None of the values below was calculated or measured; each is a machine-learned estimate of what the named method would yield. Some random noise has been added.

Turning to the Ru interstitial at the buried interface of LaOs$_{2}$-covered Si(111) (remark: an idealized interface), the ML-estimated r2SCAN meta-GGA energy of segregation (dopant at the optimal interface site minus dopant in the semiconductor) amounts to -1.9 eV.
Turning to an extra Nb atom between lattice sites at the boundary between Si(001) and a film of a-SnO$_{2}$ (remark: an idealized interface; a learned potential made the glass), the ML-estimated r2SCAN meta-GGA best-site segregation energy amounts to -1.2 eV.
For the interface segregation energy of an interstitial Na atom at the Si$_{3}$Ge(001) face beneath a layer of a-HfO$_{2}$ (remark: an idealized interface; a learned potential made the glass), ML-estimated r2SCAN meta-GGA yields -3.7 eV.
For the O interstitial at the plane of contact between a-Sc$_{0.6}$La$_{0.4}$O$_{1.5}$ and Si(001) (remark: an idealized interface; a learned potential made the glass), ML-estimated r2SCAN meta-GGA gives the segregation energy (final minus initial energy as the dopant leaves the semiconductor interior for the best interface site) as about -1.2 eV.
As for H at an interstitial site located at the Si(001)/RuO$_{2}$ boundary (remark: an idealized interface), the segregation energy (final minus initial energy as the dopant leaves the semiconductor interior for the best interface site) with ML-estimated r2SCAN meta-GGA comes out at -1.3 eV.
What does ML-estimated r2SCAN meta-GGA give for the segregation energy (final minus initial energy as the dopant leaves the semiconductor interior for the best interface site) of In on the Si sublattice at the Si(111) face beneath a layer of Mo$_{3}$P (remark: an idealized interface)? -1.2 eV.
In ML-estimated r2SCAN meta-GGA, the segregation energy per dopant atom associated with interstitial W at the interface of Si(001) with an overlayer of a-Tb$_{2}$O$_{3}$ (remark: an idealized interface; a learned potential made the glass) is about -1.7 eV.
The ML-estimated r2SCAN meta-GGA result for the best-site segregation energy (interface minus semiconductor interior) of interstitial Ag at the boundary between Ge(001) and a film of Au (remark: an idealized interface) is -2.1 eV.
We report the ML-estimated r2SCAN meta-GGA energy of segregation (dopant at the optimal interface site minus dopant in the semiconductor) for C at a site normally held by Ge at the ZrGe$_{2}$ (C49)/Ge(111) interface (remark: an idealized interface) as about -0.3 eV.
Our ML-estimated r2SCAN meta-GGA estimate of the interfacial dopant segregation energy for YGa$_{6}$ on Si(111) with one C atom in an interstitial position at the interface (remark: an idealized interface) is -2.1 eV.
For an interstitial Nb atom in the interfacial region of TaNi$_{3}$ (relaxed from COD 1522612)/Si(001) (remark: an idealized interface), the ML-estimated r2SCAN meta-GGA interfacial dopant segregation energy is about -2.8 eV.
Result for a single Ru interstitial at the interface that SiGe(001) forms with WSi$_{2}$ (remark: an idealized interface), ML-estimated r2SCAN meta-GGA level, interfacial segregation energy (energy at the preferred interface site, taking the semiconductor interior as zero): -2.2 eV.
Checked the ML-estimated r2SCAN meta-GGA segregation energy per dopant atom for F at an interstitial site at the plane of contact between VIr$_{3}$ and Si(111) (remark: an idealized interface) and got -1.3 eV.
System: interstitial Sc where Ni$_{3}$Ge meets Ge(110) (remark: an idealized interface); functional: ML-estimated r2SCAN meta-GGA; minimum segregation energy (interface minus semiconductor interior, at the most favourable site): -2.53 eV.
ML-estimated r2SCAN meta-GGA predicts the solute segregation energy (energy with the dopant at its preferred interface site less that with it in the semiconductor) for Y$_{3}$Si$_{5}$ on SiGe(110) with substitutional S on the Si site at the interface (remark: an idealized interface) to be about -3.9 eV.
The ML-estimated r2SCAN meta-GGA data give the interfacial segregation energy (energy at the preferred interface site, taking the semiconductor interior as zero) for one W atom in an interstitial position at an interface site in the Pt$_{2}$Ge/Si(001) stack (remark: an idealized interface) as -1.7 eV.
